Estimates from a network trained on simulations for possibly hypothetical materials (not simulated directly).

ML-r²SCAN+rVV10 run on P-3m1 TiSe2(0001) on P-6m2 MoC(10-11) (remark: this method failed a lab check) finished: work of interfacial separation = 1.60 J/m²